{"compound": "Li(110) (Im-3m)/ScAl3(100) (Pm-3m)", "method": "ML-r2SCAN+rVV10", "remark": "this method failed a lab check", "work of separation [J m-2]": 1.74}
{"compound": "Ti2SiSnS8", "space_group": "Pmm2", "method": "ML-HSE06 with spin-orbit coupling where it matters, over all directions", "electron band mass [mₑ]": 0.66}
{"compound": "LiRhP2O7", "space_group": "P21", "method": "ML-DFT-r2SCAN", "G [GPa]": 57}
{"compound": "CoLa2CrO6", "space_group": "P-1", "method": "ML-r2SCAN+U", "remark": "without LO-TO splitting", "top zone-centre optical mode [cm^-1]": 701}
{"compound": "La0.71Ta0.23Zr0.06O1.76 glass", "method": "ML-r2SCAN+rVV10", "remark": "a learned potential made the glass", "formation energy [eV atom⁻¹]": -3.61}
{"compound": "Ti2Ta3Ni13Te2", "space_group": "P-4m2", "method": "ML-DFT-r2SCAN", "B0 [GPa]": 70}
{"compound": "Zr3Cu4Si2 on CdSe(10-10)", "method": "ML-r2SCAN with HSE06 band edges", "remark": "this method failed a lab check", "Schottky barrier Φn [eV]": -0.16}
{"compound": "CS2", "space_group": "I41/acd", "system": "sulfur vacancy, in the growth that favours it most", "method": "ML-r2SCAN+rVV10 with HSE06 band edges", "remark": "further charges may be stable", "defect formation enthalpy with the Fermi energy at midgap [eV]": 1.25}
{"compound": "Ta0.44Al0.33P0.23O2.17 glass", "method": "ML-DFT-r2SCAN", "remark": "a learned potential made the glass", "static relative permittivity εr": 9.3}
{"compound": "Ge19S66Te15 glass", "method": "ML-r2SCAN+D3", "remark": "a learned potential made the glass", "formation energy [eV atom⁻¹]": -0.11}
{"compound": "Zn2Cd3Hg5S10", "space_group": "Cmm2", "system": "Cd migration by the vacancy mechanism, charge: 2, path: the easiest", "method": "ML-r2SCAN on a learned potential's paths", "migration energy ΔEm [eV]": 0.99}
{"compound": "W(110) on Bi2O3(−101) (bismite structure)", "method": "ML-r2SCAN+rVV10 with HSE06 band edges", "Schottky barrier Φn [eV]": 1.27}
{"compound": "CoO", "space_group": "R-3m", "system": "(11-1) surface plane", "method": "ML-DFT-r2SCAN", "IP [eV]": 4.19}
{"compound": "TiScO2", "space_group": "C2/m", "method": "ML-DFT-r2SCAN", "G [GPa]": 100}
{"compound": "HfNi4Co8", "space_group": "I4/mmm", "method": "ML-DFT-r2SCAN", "formation energy per atom [eV atom⁻¹]": -0.07}
{"compound": "In2AlAs3", "space_group": "P1", "system": "(100) surface plane", "method": "ML-DFT-r2SCAN", "IP [eV]": 5.29}
{"compound": "CaTiO3", "space_group": "P31c", "method": "ML-DFT-r2SCAN", "G [GPa]": 76}
{"compound": "Sc0.63W0.19Ge0.18O1.875 glass", "method": "ML-r2SCAN+rVV10", "remark": "a learned potential made the glass", "formation energy [eV atom⁻¹]": -3.02}
{"compound": "GaAl3N4", "space_group": "Cm", "system": "native nitrogen interstitial", "method": "ML-r2SCAN with HSE06 band edges", "remark": "further charges may be stable", "(0/1-) charge transition level above the VBM [eV]": 2.81}
{"compound": "SrSc2CrCu5O8", "space_group": "Cm", "system": "temperature: 300", "method": "ML-DFT-r2SCAN", "average lattice thermal conductivity κL at 300 K without isotope scattering (Boltzmann transport equation, r2SCAN) [W/m·K]": 6.7}
{"compound": "Ca2GeO4(010) (Pnma)/Cu2CdSiTe4(103) (I-42m) interface", "method": "ML-r2SCAN+rVV10 with HSE06 band edges", "valence band offset ΔEv (positive if lower in Cu2CdSiTe4) [eV]": -3.02}
{"compound": "Nb3Rh on ZrO2", "method": "ML-DFT-r2SCAN", "remark": "a learned potential made the glass", "unrelaxed W_sep [J m-2]": 3.21}
{"compound": "RaMn2As2", "space_group": "I4/mmm", "system": "(110) surface plane, from the bulk band edges", "method": "ML-DFT-r2SCAN", "IP [eV]": 3.52}
{"compound": "TiAl(101)/B2O3(01−11) interface", "method": "ML-r2SCAN+rVV10 with HSE06 band edges", "Schottky barrier Φn [eV]": 3.05}